Surrogate-model predictions

compound & space group & case & functional & result \\
\hline
monoclinic hafnium oxide & - & complex formed by La replacing Hf and Ba replacing Hf & ML-HSE & Eb (positive = bound) for (Ba_{Hf}-La_{Hf})[1+] from Ba_{Hf}[1+] + La_{Hf}[0] 0.46 eV \\
3C-SiC & F-43m & Al on Si's site next to Ge on C's site & ML-predicted HSE & Eb (positive = bound) for (Al_{Si}-Ge_{C})[0] from Al_{Si}[1−] + Ge_{C}[1+] 0.8 eV \\
wurtzite gallium nitride & No. 186 & complex formed by Sb replacing Ga and S replacing N & ML-predicted HSE & Eb (positive = bound) for neutral pair from neutral constituents -0.67 eV \\
sapphire (alumina) & - & complex formed by Mn replacing Al and Cd replacing Al & estimated HSE & Eb (positive = bound) for (Cd_{Al}-Mn_{Al})[1+] from Cd_{Al}[0] + Mn_{Al}[1+] 0.88 eV \\
m-zirconia & - & complex formed by P replacing Zr and Mg replacing Zr & ML-HSE & Eb (positive = bound) for (Mg_{Zr}-P_{Zr})[1+] from Mg_{Zr}[0] + P_{Zr}[1+] 0.93 eV \\
InGaZnO4 & P2/m & B on In's site next to Ta on Zn's site, an ordered alloy & ML-estimated HSE & Eb (positive = bound) for (B_{In}-Ta_{Zn})[1+] from B_{In}[0] + Ta_{Zn}[1+] 0.4 eV \\
zinc blende gallium arsenide & - & complex formed by N at an interstitial site and C replacing As & ML-estimated HSE & Eb (positive = bound) for (C_{As}-N_{i})[1−] from C_{As}[1−] + N_{i}[0] 0.65 eV \\
HfZrO4 (HZO) & No. 7 & complex formed by Be at an interstitial site and C replacing O, modeled as an ordered alloy & ML-HSE & Eb (positive = bound) for EF at midgap 0.81 eV \\
diamond cubic silicon & No. 227 & complex formed by substitutional N and substitutional Hf & estimated HSE & Eb (positive = bound) for (Hf_{Si}-N_{Si})[1−] from Hf_{Si}[0] + N_{Si}[1−] 1.37 eV \\